Rough figures, taken from calculations and perturbed at random

We ran approximate HSE06 on a defect pair of Al substituting for Hf and Al substituting for Hf in o-hafnium oxide (space group Pca2_1) and found that its binding energy (positive if they attract) (Fermi level at mid-gap) is 0.17 eV.

We ran approximate HSE06 on a defect pair of an O self-interstitial and an O self-interstitial in hexagonal lanthanum oxide and found that its binding energy (positive if they attract) (between neutral defects) is -0.9 eV.

When a defect pair of Ag substituting for Cd and a Te monovacancy in sphalerite-type cadmium telluride is calculated with approximate HSE06, the binding energy (positive if they attract) (Ag_Cd(-1) + v_Te(+2) → Ag_Cd–v_Te(+1)) is 0.84 eV.

We ran approximate HSE06 on Mg substituting for Ti in tetragonal strontium titanate (remark: sensitive to the host's soft mode; the perfect host can distort, which the reference lacks; the host may rearrange around Mg_Ti(0)) and found that its transition level above valence band (0/-2) is 0.74 eV.

We ran approximate HSE06 on Al on Si's site next to a vacancy of N in Si2N2O (space group Cmc21) (remark: Al_Si–v_N(+2) can rearrange into a lower defect; Al_Si–v_N can rearrange into a lower defect) and found that its transition level above valence band (+2/0) is 1.36 eV.

When N on C's site next to P on C's site in 4H-SiC (space group P63mc) is calculated with approximate HSE06, the binding energy (positive if they attract) (between neutral defects) is 0.3 eV.

When Pt migration by the interstitial mechanism in Si (space group Fd-3m) (diamond-cubic, charge 0) is calculated with approximate r2SCAN, the migration barrier (in all three dimensions) is 0.06 eV.

We ran approximate HSE06 on a defect pair of F substituting for O and F substituting for O in monoclinic HZO (HfZrO4) (space group Pc) (ordered arrangement of the alloy atoms) and found that its binding energy (positive if they attract) (F_O(+1) + F_O(+1) → F_O–F_O(+2)) is -0.26 eV.

When Al on Ga's site next to Ca on Ga's site in β-Ga2O3 (space group C2/m) is calculated with approximate HSE06, the binding energy (positive if they attract) (Fermi level at the conduction band's bottom) is 0.18 eV.

We ran approximate HSE06 on B on Si's site next to Ti on Hf's site in HfSiO4 (space group I41/amd) and found that its transition level above valence band (0/-1) is 0.94 eV.

We ran approximate HSE06 on Ag_i migration in cubic boron arsenide (BAs) (space group F-43m) (zinc-blende, +1 charge state) and found that its migration barrier (in all three dimensions) is 0.97 eV.

When O on N's site next to O on N's site in BN (space group F-43m) is calculated with approximate HSE06, the binding energy (positive if they attract) (O_N(-1) + O_N(+1) → O_N–O_N(0)) is 1.96 eV.

When a defect pair of Sr substituting for La and a La monovacancy in rhombohedral lanthanum aluminate (space group R-3c) is calculated with approximate HSE06 (remark: Sr_La–v_La(+1) has rearranged away from the named sites; the host may rearrange around Sr_La–v_La(+1); a lower state of Sr_La–v_La(+1) may be missing), the binding energy (positive if they attract) (Sr_La(0) + v_La(+1) → Sr_La–v_La(+1)) is 1.55 eV.

When Mg on C's site next to O on C's site in C (space group Fd-3m) is calculated with approximate HSE06, the binding energy (positive if they attract) (Mg_C(-2) + O_C(0) → Mg_C–O_C(-2)) is 4.59 eV.

We ran approximate HSE06 on a defect pair of Ta substituting for Zr and an O self-interstitial in baddeleyite (zirconia) and found that its binding energy (positive if they attract) (Fermi level at mid-gap) is 0.49 eV.

We ran approximate HSE06 on a defect pair of S substituting for P and Sn substituting for In in zinc blende indium phosphide (space group F-43m) and found that its binding energy (positive if they attract) (S_P(+1) + Sn_In(+1) → S_P–Sn_In(+2)) is -0.65 eV.

When a defect pair of Ca substituting for Ga and In substituting for Ga in wurtzite gallium nitride (space group P6_3mc) is calculated with approximate HSE06, the binding energy (positive if they attract) (between neutral defects) is 0.11 eV.

When K_i migration in trigonal silica (SiO2) (space group P3_221) (α-quartz, +1 charge state) is calculated with approximate r2SCAN, the migration barrier (along [0 0 1]) is 0.46 eV.

We ran approximate HSE06 on H in an interstitial position in diamond-cubic germanium (space group Fd-3m) and found that its transition level above valence band (+1/-1) is 0.97 eV.

When F on O's site next to W on In's site in InGaZnO4 (space group P2/m) (an ordered alloy) is calculated with approximate HSE06 (remark: F_O–W_In(+4) may not be converged; W_In(+3) may not be converged), the binding energy (positive if they attract) (Fermi level at mid-gap) is -0.38 eV.

We ran approximate HSE06 on a vacancy of O next to a vacancy of O in theta-Al2O3 (space group C2/m) (remark: v_O–v_O(+4) has rearranged away from the named sites; v_O–v_O(+4) may not be converged) and found that its transition level below conduction band (+4/+2) is 3.34 eV.

When a defect pair of Si substituting for Al and H in an interstitial position in zinc blende aluminum arsenide is calculated with approximate HSE06, the binding energy (positive if they attract) (Si_Al(+1) + H_i(-1) → Si_Al–H_i(0)) is 0.54 eV.

When a defect pair of P substituting for Te and P substituting for Te in zinc blende ZnTe is calculated with approximate HSE06, the transition level below conduction band (+1/0) is 2.51 eV.

We ran approximate HSE06 on a defect pair of Sn substituting for Ga and Te substituting for As in zinc blende gallium arsenide (space group F-43m) and found that its binding energy (positive if they attract) (between neutral defects) is 0.62 eV.

We ran approximate HSE06 on a defect pair of Be substituting for Al and Be substituting for Al in w-aluminum nitride and found that its binding energy (positive if they attract) (Be_Al(-1) + Be_Al(-1) → Be_Al–Be_Al(-2)) is -0.52 eV.

We ran approximate HSE06 on Ni_i migration in cubic yttrium oxide (Y2O3) (space group Ia-3) (bixbyite, +2 charge state, unpaired electrons: 2) and found that its migration barrier (in all three dimensions) is 1.2 eV.

When Ti migration by the vacancy mechanism in ZrN (space group Fm-3m) (rock-salt, on Zr's site, paired with a vacancy of Zr) is calculated with approximate r2SCAN (remark: The lowest form has the vacancy as far from the guest as the definition allows, so they may repel, and be kept together only by the definition), the migration barrier (in all three dimensions) is 3.92 eV.

When H_i migration in hexagonal molybdenum disulfide (MoS2) (space group P6_3/mmc) (bulk 2H, -1 charge state) is calculated with approximate r2SCAN, the migration barrier (within the (0 0 1) plane) is 0.47 eV.

We ran approximate r2SCAN on Mg_i migration in trigonal germanium dioxide (GeO2) (space group P3_121) (α-quartz, +2 charge state) and found that its migration barrier (along [0 0 1]) is 0.05 eV.

We ran approximate HSE06 on a zinc divacancy in zincite (zinc oxide) (remark: the host may rearrange around v_Zn–v_Zn(-1)) and found that its binding energy (positive if they attract) (v_Zn(-1) + v_Zn(0) → v_Zn–v_Zn(-1)) is 1.7 eV.

We ran approximate HSE06 on a defect pair of P substituting for Si and a Si-on-N antisite in beta-silicon nitride (space group P6_3/m) (remark: P_Si–Si_N(-1) can rearrange into a lower defect; P_Si–Si_N can rearrange into a lower defect) and found that its binding energy (positive if they attract) (P_Si(0) + Si_N(-1) → P_Si–Si_N(-1)) is 5.07 eV.

When interstitial H in ZrSiO4 (space group I41/amd) is calculated with approximate HSE06, the transition level above valence band (+1/-1) is 4.88 eV.